Approximate values from a learned model for known or invented materials (not first-principles results):

ML-r2SCAN run on NaBaMg2F7 (Imma) finished: effective mass of holes = 9 m0
ML-HSE06 + spin-orbit coupling run on Bi2Te2O (R3m) finished: effective mass of holes = 0.32 m0
ML-r2SCAN+rVV10 run on MgBe2Ge5Te6Se3 (Cmc2_1) finished: effective mass of holes = 0.5 m0
ML-r2SCAN+rVV10 run on In2SiS5 (P2_1) finished: effective mass of holes = 2.0 m0
ML-r2SCAN+rVV10 run on La3MnGaSe7 (P6_3) finished: effective mass of holes = 1.9 m0
ML-r2SCAN+rVV10 run on C10H4O9Sr2 (C2/c) finished: effective mass of holes = 8 m0
ML-r2SCAN run on AgGa5Se8 (C2) finished: effective mass of holes = 0.9 m0
ML-r2SCAN+U run on MgMn2V4O12 (C2) finished: effective mass of holes = 8 m0
ML-r2SCAN+U run on GaCrO3 (P6_3/mmc) finished: effective mass of holes = 4 m0
ML-r2SCAN run on SrAgZnF6 (C2/c) finished: effective mass of holes = 14 m0
ML-r2SCAN run on GaB26As27 (C2) finished: effective mass of holes = 0.4 m0
ML-r2SCAN+rVV10 run on SrCuHoTe2S (Cmcm) finished: effective mass of holes = 0.5 m0
ML-r2SCAN+rVV10 run on Fr2NaSbCl6 (Fm-3m) finished: effective mass of holes = 2.3 m0
ML-r2SCAN run on LiAgGeF6 (P312) finished: effective mass of holes = 9 m0
ML-r2SCAN run on V2As24O41 (P222) finished: effective mass of holes = 6 m0
ML-r2SCAN run on La2O2(O2) (C2/m) finished: effective mass of holes = 2.5 m0
ML-r2SCAN+U+rVV10 run on Cs2UCl2F4 (Pbcn) finished: effective mass of holes = 38 m0
ML-r2SCAN+rVV10 run on C4H6I2N2OV (P-1) finished: effective mass of holes = 11 m0
ML-r2SCAN run on K3Mg2F7 (I4/mmm) finished: effective mass of holes = 9 m0
ML-r2SCAN+rVV10 run on H2TlPdBr6 (P-1) finished: effective mass of holes = 1.7 m0
ML-r2SCAN run on LiCuSnO4 (C2/m) finished: effective mass of holes = 3.0 m0
ML-r2SCAN run on ordered SnTe0.2S0.8 (Pnma) finished: effective mass of holes = 0.4 m0
ML-r2SCAN run on Li2Pb3PuSe6 (C2/m) finished: effective mass of holes = 0.7 m0
ML-r2SCAN run on Ca2LaAlH10 (C2/c) finished: effective mass of holes = 0.9 m0
ML-r2SCAN run on Na6GeRu2O10 (P4122) finished: effective mass of holes = 23 m0
ML-r2SCAN+rVV10 run on Ca2In2S5 (P-3m1) finished: effective mass of holes = 1.7 m0
ML-r2SCAN+rVV10 run on AgAu2TaSe4 (P-42m) finished: effective mass of holes = 0.5 m0
ML-r2SCAN+rVV10 run on ZnIBr (P3m1) finished: effective mass of holes = 1.2 m0
ML-r2SCAN+U run on Mn3NF3 (Pm-3m) finished: effective mass of holes = 1.6 m0
ML-r2SCAN+rVV10 run on Mn2SnBr6 (P-31m) finished: effective mass of holes = 1.4 m0
ML-r2SCAN run on Na3Li3BeS4 (P63mc) finished: effective mass of holes = 1.6 m0
ML-r2SCAN run on Ba5Nd5Al9Fe6O35 (Cmm2) finished: effective mass of holes = 7 m0